rhombohedral titanium molybdenum manganese silicide Ti$_2$MoMnSi [R3m] by ML-r2SCAN, quasi-harmonic to first order => average linear CTE at 300 K (r2SCAN) 7.9 ppm/°C
orthorhombic gadolinium magnesium titanium oxide Gd$_2$MgTiO$_6$ [Ibca] by ML-DFT-HSE06 (remark: without LO-TO splitting) => highest-frequency Γ mode without LO–TO splitting 728 cm⁻¹
K2Ac6As3I6Br [R-3m] by ML-r2SCAN+D4 => bulk modulus B$_0$ 22.9 GPa
rhombohedral strontium calcium cadmium oxide Sr$_9$Ca$_{17}$CdO$_{27}$ [R3m] by ML-DFT-r2SCAN => electron band mass 0.60 m0
germanium yttrium oxide glass (Ge$_{0.56}$Y$_{0.44}$O$_{1.78}$) by ML-r2SCAN with HSE06's shift (remark: a learned potential made the glass; this method failed a lab check) => estimated Tauc optical gap 4.82 eV
monoclinic Ba$_2$TiO$_4$, substitutional C impurity at the O site, in the growth that favours it most by ML-r2SCAN with HSE06 band edges (remark: further charges may be stable) => formation energy ΔE$_f$ with the Fermi level at the center of the bandgap 3.25 eV
orthorhombic Th$_4$PH$_3$N$_6$ [Pmn2$_1$] by ML-DFT-r2SCAN => estimated E$_g$ 1.99 eV
cubic calcium copper mercury fluoride Ca$_3$CuHgF$_{11}$ [F$\bar{4}$3m] by ML-DFT-r2SCAN (remark: without LO-TO splitting) => highest-frequency Γ mode without LO–TO splitting 491 cm⁻¹